Pt2MnAc2Li2O8F4 [R-3m, rhombohedral]
functional: ML-r2SCAN
predicted SOC-corrected band gap: 1.5 eV

cesium gold hydride (Cs8Au5H) [I-4, tetragonal]
functional: ML-r2SCAN
predicted SOC-corrected band gap: 0.0 eV

Hf-Pd-Au compound Hf2PdAu3 [P4mm, tetragonal]
functional: ML-r2SCAN
predicted SOC-corrected band gap: 0.0 eV

BaSrCaH2S2 [I4mm]
functional: ML-HSE06
predicted SOC-corrected band gap: 3.4 eV